Estimates for ideal, clean interfaces

According to estimated r2SCAN+rVV10, TlBr(110) on tetragonal PbTiO3(100) has a work per unit area to separate the interface into two free surfaces of 0.68 J m-2.

At the estimated r2SCAN+rVV10 level, ScSe(100) on Ru5Si3(010) shows a work per unit area to separate the interface into two free surfaces of 2.59 J m-2.

At the estimated r2SCAN+rVV10 level, P-43m Cu3TaTe4(110) on Pm-3m UO3(110) shows a work per unit area to separate the interface into two free surfaces of 0.77 J m-2.

According to estimated r2SCAN+rVV10, Co2MnSn(100) on MoP(10-11) has a work per unit area to separate the interface into two free surfaces of 4.39 J m-2.

At the estimated r2SCAN+rVV10 level, I-4 ZnAl2Se4(100) on P4/nmm ThOS(001) shows a work per unit area to separate the interface into two free surfaces of 0.34 J m-2.

At the estimated r2SCAN+rVV10 level, CoAl(110) on CdBr2(0001) (remark: this method failed a lab check: work of separation) shows a work per unit area to separate the interface into two free surfaces of 0.19 J m-2.

According to estimated r2SCAN+rVV10, LiTa3O8(110) on polar orthorhombic ZrO2(110) has a work per unit area to separate the interface into two free surfaces of 1.12 J m-2.

At the estimated r2SCAN+rVV10 level, In(101) on Nb4N5(100) shows a work per unit area to separate the interface into two free surfaces of 1.36 J m-2.

According to estimated r2SCAN+rVV10, Ir(110) on NiAl(110) has a work per unit area to separate the interface into two free surfaces of 4.53 J m-2.

According to estimated r2SCAN+rVV10, CaO(110) covered by Pd(001) (remark: this method failed a lab check: a work of adhesion's change between two substrates) has a reversible work per unit area to separate the interface into two free surfaces of 1.7 J m-2.

According to estimated r2SCAN+rVV10, TaIr3(100) on LaTaO4(100) (remark: this method failed a lab check: work of separation) has a work per unit area to separate the interface into two free surfaces of 1.98 J m-2.

At the estimated r2SCAN+rVV10 level, Dy2O2Te(101) on MgF2(110) shows a work per unit area to separate the interface into two free surfaces of 0.93 J m-2.

According to estimated r2SCAN+rVV10, YP(100) on Cs2S3(010) (remark: this method failed a lab check: work of separation) has a work per unit area to separate the interface into two free surfaces of 0.41 J m-2.

According to estimated r2SCAN+rVV10, Pbcn Mo2C(101) on Fm-3m Rb2TeCl6(111) (remark: this method failed a lab check: work of separation) has a work per unit area to separate the interface into two free surfaces of 1.68 J m-2.

According to estimated r2SCAN+rVV10, VSi2(11−21) covered by Ba(110) (remark: this method has passed no lab check, and failed one on pairs that react) has a reversible work per unit area to separate the interface into two free surfaces of 1.74 J m-2.

At the estimated r2SCAN+rVV10 level, Pd2Ge(10-10) on Rb2O(111) (remark: this method failed a lab check: work of separation) shows a work per unit area to separate the interface into two free surfaces of 0.67 J m-2.